ML estimates for real and hypothetical materials (not calculations)

We ran ML-r2SCAN on Cr3PV (Pm-3m) (remark: probably metallic, and in good metals electrons carry most of the heat) and found that its minimum lattice thermal conductivity is 1.7 W/(m K).

When BaZn2AlSn (Imm2) is calculated with ML-r2SCAN (remark: probably metallic, and in good metals electrons carry most of the heat), the minimum lattice thermal conductivity is 0.59 W/(m K).

When La3Cu4 (R-3) is calculated with ML-r2SCAN (remark: probably metallic, and in good metals electrons carry most of the heat), the minimum lattice thermal conductivity is 0.40 W/(m K).

When O6 Sn1 Ta1 V1 (P-31c) is calculated with ML-r²SCAN+U, the minimum lattice thermal conductivity is 1.5 W/(m K).